# A fitted model's guesses for known or invented materials

We ran ML-r²SCAN on a neutral oxygen vacancy (V_{O}) in Mg4 O9 Sb2 in P-3c1 (at the O-rich extreme) and found that its formation energy is 4.17 eV.

When yttrium metaphosphate in Cc is calculated with ML-HSE06 with spin-orbit coupling where it matters, over all directions, the electron effective mass m* is 0.57 m0.